# Neural-network predictions for possibly hypothetical materials

Calculations on HoSbS3O (I41/acd) with ML-r²SCAN (remark: without LO-TO splitting) yield a highest zone-center phonon of 606 cm⁻¹.